Surrogate-model predictions

Compound  Theory  Remark  Work of separation [J/m²]
cubic MgPd (111)/hexagonal Ti₂AlC (0001) interface  ML-r2SCAN+rVV10  -  3.5
L12 NbIr₃ (111)/trigonal MgCl₂ (0001) interface  ML-r2SCAN+rVV10  this method failed a lab check: work of separation  0.35
monoclinic Ta₂Se₃ (101̄)/C15 MgCu₂ (110) interface  ML-r2SCAN+rVV10  -  1.21
Pm-3m ScRh3(100) on Fm-3m Ca(111)  ML-r2SCAN+rVV10  -  3.16
orthorhombic FeB (001)/cubic YH₂ (110) interface  ML-r2SCAN+rVV10  -  1.85
I4/mmm WSi2(001) on Fm-3m Co(110)  ML-r2SCAN+rVV10  -  4.18
Imma BaPbO3(121) on Pm-3m Ca3SnO(110)  ML-r2SCAN+rVV10  -  2.47
cubic LaRu₂ (110)/fcc Ag (111) interface  ML-r2SCAN+rVV10  -  2.37
tetragonal Sr₃Ti₂O₇ (001)/cubic TlBr (100) interface  ML-r2SCAN+rVV10  -  0.41
C15 MgCu₂ (100)/sulvanite-type Cu₃VSe₄ (100) interface  ML-r2SCAN+rVV10  this method failed a lab check: work of separation  1.2
A15 Cr₃Si (100)/fcc Cu (111) interface  ML-r2SCAN+rVV10  -  3.72
In₂O₃ (011̄2) (corundum structure) with an Y (0001) overlayer  ML-r2SCAN+rVV10  this method failed a lab check: a work of adhesion's change between two substrates  5.27